Surrogate-model predictions

According to ML-r2SCAN+rVV10, bcc Li(110)/rhombohedral CaCN₂(112̄0) (remark: this method failed a lab check: work of separation) has a work of separation of 0.8 J/m².
At the ML-r2SCAN+rVV10 level, 4H SiC(0001)B/hexagonal Na₃Sb(0001) shows a work of separation of 1.39 J/m².
At the ML-r2SCAN+rVV10 level, P42/mnm RuO2(100) on F-43m YNiSb(110) (remark: this method failed a lab check: work of separation) shows a work of separation of 2.91 J/m².
At the ML-r2SCAN+rVV10 level, Pnma SnS(100) on F-43m AlP(111)A shows a work of separation of 0.65 J/m².
At the ML-r2SCAN+rVV10 level, cubic FeNi₃(110)/tetragonal TiAl(001) shows a work of separation of 5.24 J/m².
At the ML-r2SCAN+rVV10 level, Pm-3m CoGa(111) on P63/mmc Pt2Si3(0001) shows a work of separation of 4.6 J/m².
According to ML-r2SCAN+rVV10, WSi₂(001) with a Sr(001) overlayer (remark: this method has passed no lab check, and failed one on pairs that react) has a work of separation of 2.16 J/m².
At the ML-r2SCAN+rVV10 level, ZnF₂(110) with a La(001) overlayer (remark: this method failed a lab check: a work of adhesion's change between two substrates) shows a work of separation of 2.3 J/m².
At the ML-r2SCAN+rVV10 level, tetragonal Ag₂BaGeS₄(001)/hexagonal K₃As(0001) shows a work of separation of 0.67 J/m².
At the ML-r2SCAN+rVV10 level, hexagonal Hf₂S(0001)/tetragonal CuInSe₂(101) (remark: this method failed a lab check: work of separation) shows a work of separation of 2.98 J/m².
According to ML-r2SCAN+rVV10, tetragonal V₅Si₃(101)/rhombohedral Ni₃Se₂(112̄0) has a work of separation of 4.24 J/m².
According to ML-r2SCAN+rVV10, TiSi₂(001) (Cmcm)/tetragonal LiOH(001) (remark: this method failed a lab check: work of separation) has a work of separation of 0.43 J/m².